- P4/mmm PdHg(101) on I-42d CuGaSe2(110): ML-r2SCAN+rVV10 with HSE06 band edges (remark: this method failed a lab check) electron barrier 0.6 eV